ML estimates for real and hypothetical materials (not simulated directly).

ML-r2SCAN+rVV10 run on melt-quenched amorphous Ta16.9Si10La4.4O68.8 (remark: a learned potential made the glass) finished: formation energy E_f = -3.1 eV per atom
ML-DFT (r2SCAN) run on Pb3Ni on amorphous ZrO2 (remark: a learned potential made the glass; this method failed a lab check) finished: effective work function of the metal on the dielectric = 4.2 eV
ML-r2SCAN+rVV10 run on GaPO4(0001) (P3121)/SiGe(110) (F-43m) junction (remark: this method failed a lab check) finished: work of interfacial separation = 1.7 J/m^2
ML-DFT (PBEsol) run on Fe5Ca [P4/mmm] finished: bulk resistivity at room temperature = 19 μΩ-cm
ML-hybrid DFT (HSE06) run on KNbO2F2 [Pbcm] finished: estimated band gap = 4.2 eV
ML-r2SCAN with HSE06 band edges run on Li2HfTe2Se [C2/m], point defect V_Li, at the allowed chemical potentials that minimize its formation energy (remark: further charges may be stable) finished: formation energy for EF in the middle of the band gap = 0.2 eV
ML-r2SCAN with HSE06 band edges run on yttrium gallium garnet (Y3Ga5O12), point defect F_O, at the allowed chemical potentials that minimize its formation energy (remark: further charges may be stable) finished: formation energy for EF in the middle of the band gap = -0.2 eV
ML-r2SCAN, quasi-harmonic to first order run on Zr3VCo8 [R3m] finished: r²SCAN orientation-averaged coefficient of linear thermal expansion at 300 K = 10 ppm/°C
ML-r2SCAN+rVV10 run on Ni12Bi3As2 [P2/m] finished: rigidity modulus = 43 GPa
ML-HSE06 + SOC run on Al0.375Ga0.625As0.9375P0.0625/MgS0.875Se0.125 heterostructure on a (110) InP substrate (remark: this method failed a lab check) finished: conduction-band edge of MgS0.875Se0.125 above that of Al0.375Ga0.625As0.9375P0.0625 = 0.5 eV
ML-r2SCAN with HSE06 band edges run on Ba4V2TeO12 [R3m], point defect Rh_V, at the allowed chemical potentials that minimize its formation energy (remark: further charges may be stable) finished: formation energy for EF in the middle of the band gap = 1.4 eV
ML-DD-RSH-CAM run on InAlP2 [I-42d], point defect Ni_In (remark: further charges may be stable) finished: acceptor ionization energy (0/-1) = 0.7 eV